A fitted model's guesses for known or invented materials

Ca2Sc2O5 (space group No. 156) was studied in ML-DFT (r2SCAN), where its formation energy equals -3.51 eV/atom.
Within ML-DFT (r2SCAN), Sr2Ge(SeO3)4 (space group No. 1) is found to have a formation energy of -1.59 eV/atom.
Within ML-r2SCAN+rVV10, NH4(Cr2HO4)(Cr2H2O4)·2H2O (space group No. 2) is found to have a formation energy of -1.43 eV/atom.
AgFeO(SeO3) (space group No. 2) was studied in ML-r2SCAN+U, where its formation energy equals -1.03 eV/atom.